Approximate values from a learned model for materials that may not exist.

Calculations on amorphous Te69Nb18Ti7Ta6 oxide with ML-r2SCAN+rVV10 (remark: a learned potential made the glass) yield a formation energy of -1.71 eV/atom.
Calculations on non-crystalline Zr–Cu–Ti (49 at.% Zr, 29 at.% Cu and 22 at.% Ti) with ML-r2SCAN meta-GGA (remark: a learned potential made the glass) yield a formation energy of 0.03 eV/atom.
Calculations on amorphous Hf49Al31Mg20 oxide with ML-r2SCAN+rVV10 (remark: a learned potential made the glass) yield a formation energy of -3.46 eV/atom.
Calculations on amorphous Sn35La27In22Y16 oxide with ML-r2SCAN+rVV10 (remark: a learned potential made the glass) yield a formation energy of -2.62 eV/atom.
With ML-r2SCAN+rVV10, we obtain for amorphous Mg44As30Zr21Zn5 oxide (remark: a learned potential made the glass) a formation energy of -2.65 eV/atom.
Calculations on glassy Sn–Te–Se (35 at.% Sn, 25 at.% Te and 40 at.% Se) with ML-r2SCAN+rVV10 (remark: a learned potential made the glass) yield a formation energy of -0.19 eV/atom.
Calculations on amorphous Si14Se54Te32 with ML-r2SCAN+rVV10 (remark: a learned potential made the glass) yield a formation energy of -0.11 eV/atom.
Calculations on glassy B–C–N (34 at.% B, 45 at.% C and 21 at.% N, density 2.799 g/cm³) with ML-r2SCAN+rVV10 (remark: a learned potential made the glass) yield a formation energy of 0.00 eV/atom.